Machine-learning estimates, not calculations

Formula  Space group  System  Functional  Result
monoclinic HfO$_2$  P2$_1$/c, no. 14  O-Fe pair (O$_{i}$–Fe$_{i}$)  estimated HSE06  binding energy for Fe$_{i}^{2+}$ + O$_{i}^{2-}$ -> (Fe$_{i}$–O$_{i}$)$^{0}$ (positive if bound) 1.7 eV
diamond cubic Si  Fd-3m  interstitial Cu next to interstitial N  ML-HSE06  binding energy for neutral defects (positive if bound) 1.65 eV
GaN  -  Be-Na pair (Be$_{i}$–Na$_{Ga}$)  ML-predicted HSE06  binding energy for E$_F$ at the VBM (positive if bound) 1.66 eV